Estimates, from a fitted model

For each compound: ML-estimated elastic constant C33 [GPa]; ML-estimated volume per atom [Å³]
vanadium selenide (VSe$_7$) = 54 25.1
TmSbO$_4$ (I4$_1$/amd) = 310 12.89
holmium platinum iron carbide (HoPt$_2$Fe$_2$C) = 300 14.31
Sr-V-Hg compound Sr$_3$VHg$_2$ = 47 32.1
scandium cobalt silicide (ScCo$_2$Si$_2$) = 300 13.69
Ce-Eu compound Ce$_{0.85}$Eu$_{0.15}$ (P6$_3$/mmc) = 39 37.1
NbFe$_2$B$_2$C = 440 9.25
AgTlS2 = 64 25.0